Crystal & Symmetry & Theory & ZPE [meV/atom] \\
\hline
Mg$_{2}$Ni$_{4}$SeS$_{2}$O$_{3}$ & P1 & ML-DFT (r2SCAN) & 50.4 \\
KCa$_{2}$Br$_{5}$ & I4/mcm & ML-r²SCAN+rVV10 & 20.5 \\
Ba2BO2Ho & Pnma & ML-DFT (r2SCAN) & 47.3 \\
KPb$_{2}$IO$_{6}$ & P2$_{1}$/c & ML-DFT (r2SCAN) & 53.3 \\
Cu2BeSiSe4 & Pc & ML-r²SCAN+rVV10 & 39.5 \\
AgIn$_{3}$As$_{2}$S$_{2}$ & P$\bar{4}$m2 & ML-r²SCAN+rVV10 & 29.3 \\
Er(ClO$_{4}$)$_{3}$ & P2$_{1}$ & ML-DFT (r2SCAN) & 95 \\
Ba2GaO3Cl & P4/nmm & ML-DFT (r2SCAN) & 43.5 \\
SrMgZnBi2 & Cmc21 & ML-r²SCAN+rVV10 & 20.8 \\
Sr$_{7}$Zr(AlO$_{3}$)$_{6}$ & R$\bar{3}$ & ML-DFT (r2SCAN) & 68.6 \\
Rb$_{4}$Ti$_{3}$Tl$_{7}$F$_{23}$ & I4 & ML-DFT (r2SCAN) & 37.0 \\
Mg3Zn4Cd2Se9 & Cc & ML-DFT (r2SCAN) & 29.4 \\
Ba2CaMgCl4F4 & P-1 & ML-DFT (r2SCAN) & 35.5 \\
Dy7YSb7AsO32 & P-1 & ML-DFT (r2SCAN) & 69.1 \\
AgAl$_{3}$As$_{2}$Se$_{2}$ & P$\bar{4}$m2 & ML-r²SCAN+rVV10 & 38.2 \\
Li$_{6}$MgIBrO$_{3}$ & P2$_{1}$/m & ML-r²SCAN+rVV10 & 59.2 \\
Ba$_{3}$Al$_{2}$GaRh$_{3}$O$_{12}$ & I$\bar{4}$ & ML-DFT (r2SCAN) & 66.9 \\
Yb$_{3}$MoIr$_{9}$O$_{26}$ & Cmce & ML-DFT (r2SCAN) & 70.4 \\
CaSi(BO$_{3}$)$_{2}$ & R$\bar{3}$ & ML-r²SCAN+U & 110 \\
LiBaP$_{3}$O$_{6}$N$_{3}$H$_{3}$ & C2/m & ML-DFT (r2SCAN) & 135 \\
CsK2CuS2 & Pnma & ML-DFT (r2SCAN) & 24.3 \\
Am$_{2}$MgPtO$_{6}$ & Cm & ML-DFT (r2SCAN) & 59.6 \\
Be$_{3}$Fe$_{8}$Cu$_{3}$Te$_{2}$O$_{24}$ & I4 & ML-r²SCAN+U & 74.3 \\
Ta$_{2}$Pt & I4/mmm & ML-DFT (r2SCAN) & 23.7 \\
MgZn$_{2}$Se$_{3}$ & Cc & ML-r²SCAN+rVV10 & 31.3 \\
FrBiTe$_{2}$ & R$\bar{3}$m & ML-DFT (r2SCAN) & 13.4 \\
La$_{3}$LuMgS$_{7}$ & Cm & ML-DFT (r2SCAN) & 34.0 \\
Ca$_{3}$Y$_{4}$O$_{9}$ & R3 & ML-DFT (r2SCAN) & 55.0 \\
SbO & Pm$\bar{3}$m & ML-DFT (r2SCAN) & 40.8 \\
Cs$_{6}$Nb$_{15}$Se$_{2}$ClO$_{44}$F$_{4}$ & P3m1 & ML-DFT (r2SCAN) & 65.0 \\
NaNdS$_{2}$ & R$\bar{3}$m & ML-r²SCAN+rVV10 & 31.8 \\
tantalum monoarsenide (TaAs) & I4$_{1}$md & ML-DFT (r2SCAN) & 34.4 \\